BaPdBiSb (space group Cmcm, #63) | ML-r2SCAN+rVV10 | ħω_p: 3.58 eV
Cr<sub>6</sub>SnTe<sub>4</sub>Ir<sub>2</sub>Se<sub>10</sub> (space group Imma, #74) | ML-r2SCAN+rVV10 | ħω_p: 1.38 eV
Ba<sub>6</sub>RhAu<sub>2</sub>S (space group R3, #146) | ML-DFT (r2SCAN) | ħω_p: 1.55 eV
La<sub>4</sub>Sr<sub>3</sub> (space group Pnna, #52) | ML-DFT (r2SCAN) | ħω_p: 1.52 eV
Sc<sub>2</sub>Cu<sub>5</sub>Ga<sub>3</sub> (space group Cmc2<sub>1</sub>, #36) | ML-DFT (r2SCAN) | ħω_p: 3.62 eV
Mg<sub>4</sub>Cu<sub>3</sub>Ni<sub>4</sub>Sb<sub>3</sub> (space group C2/m, #12) | ML-DFT (r2SCAN) | ħω_p: 4.11 eV
V<sub>5</sub>Mo<sub>4</sub>Cr (space group P4/mmm, #123) | ML-DFT (r2SCAN) | ħω_p: 6.30 eV
ZnGeAsRh (space group P-43m, #215) | ML-r2SCAN, from the Fermi surface | mean plasma energy ħω_p: 4.60 eV